Surrogate-model predictions

compound	method	remark	work of separation [J m⁻²]
N-terminated Ti3AlN(111) (antiperovskite type) with a Co(0001) overlayer	ML-estimated r²SCAN+rVV10	this method has passed no lab check, and failed one on pairs that react	3.7
Pm-3m TbMg(100) on P63/mmc Nb2GaC(0001)	ML-estimated r²SCAN+rVV10	-	3.3